According to ML-DFT-r2SCAN, La14Mg2Co6BiSb4 in Im-3 has an unscreened plasma frequency of 1.53 eV. At the ML-DFT-r2SCAN level, TlNaCa6O8 in Fm-3m shows a rigidity modulus of 68 GPa. At the ML-r²SCAN and r²SCAN+rVV10 level, SrLuAl3Se3S4 in P21/c shows an ε(0) of 10.8. At the ML-DFT-r2SCAN level, Y3Mg3Cu2Ag in P-62m shows an estimated band gap of 0.00 eV. At the ML-r²SCAN+rVV10 with HSE06 band edges level, the Ag (100)/GaTe monolayer junction (remark: this method failed a lab check) shows a Φ_Bn of 0.45 eV. According to ML-DFT-r2SCAN, BaCo2SnAs in I4mm has an estimated band gap of 0.00 eV. At the ML-HSE06, on the structure from r²SCAN+U level, HGdTi2O6 in Pmn21 shows an ion-clamped dielectric constant of 4.80. At the ML-DFT-HSE06 level, K16In4SnTe12 in I23 (remark: without LO-TO splitting) shows a highest optical phonon frequency at Γ of 180 1/cm. According to ML-DFT-r2SCAN, the (101) facet of La2NbAl8Zn3 in I4/mmm has a work function Φ of 3.95 eV. According to ML-r²SCAN with HSE06 band edges, GdB2 on a 3C-SiC (110) substrate (remark: this method failed a lab check; 4f levels left out) has a Φ_Bn of 0.68 eV. At the ML-r²SCAN+rVV10 level, Pnnm PtO2(110) on P21/m TiS3(001) (remark: this method failed a lab check) shows a separation work of 0.67 J m⁻². According to ML-r²SCAN+rVV10, amorphous Hf93Co7 oxide (remark: a learned potential made the glass) has a formation energy per atom (E_form) of -3.64 eV atom⁻¹. At the ML-DFT-HSE06 level, Sc2CoZnC in P4/mmm shows an estimated band gap of 0.00 eV. According to ML-r²SCAN and r²SCAN+rVV10, K2GeSe3 in C2/m has an ion-clamped dielectric constant of 4.18. At the ML-DFT-r2SCAN level, Ca2AuP in Fm-3m shows a m_e* of 0.137 m0. At the ML-DFT-HSE06 level, Ag2HP3O9 in P-1 shows an ion-clamped dielectric constant of 2.69. At the ML-r²SCAN+rVV10 level, Zr0.73Si0.17Li0.1O1.85 glass (remark: a learned potential made the glass) shows a density of 4.76 g cm⁻³. At the ML-DD-RSH-CAM level, niobium substituting for arsenic in Ba4As2O in I4/mmm (remark: further charges may be stable) shows a (0/−) CTL above the VBM of 1.51 eV. At the ML-r²SCAN+rVV10 level, Ag4I5F2 in Pbcm shows an unscreened plasma frequency of 2.04 eV. At the ML-HSE06 + spin-orbit coupling level, an Al0.125Ga0.875P/AlAs heterostructure grown on GaP(001) (remark: this method failed a lab check) shows a CBO (AlAs − Al0.125Ga0.875P) of -0.46 eV. According to ML-r²SCAN+rVV10, HfSi2 (010) on a Bi2Se3O10 (110) substrate (remark: this method failed a lab check) has a separation work of 2.37 J m⁻². According to ML-r²SCAN+rVV10, BaSnO3 (110) on a La2Hf2O7 (110) substrate (remark: this method failed a lab check) has a separation work of 1.16 J m⁻². According to ML-r²SCAN with HSE06's shift, amorphous As31Ge3Ga66 (remark: a learned potential made the glass; this method failed a lab check) has an estimated E_Tauc of 0.89 eV. At the ML-DFT-r2SCAN level, CsCrO3Cl in P21/c shows an ε(0) of 5.33.